{"compound": "silicon aluminum oxynitride glass (Si0.88Al0.12O1.203N0.491)", "method": "ML-DFT (r2SCAN)", "remark": "a learned potential made the glass", "predicted gap with tail states [eV]": 3.92}
{"compound": "amorphous Si46Ta35La19 oxynitride with 40% N", "method": "ML-hybrid DFT (HSE06)", "remark": "a learned potential made the glass", "predicted gap with tail states [eV]": 3.58}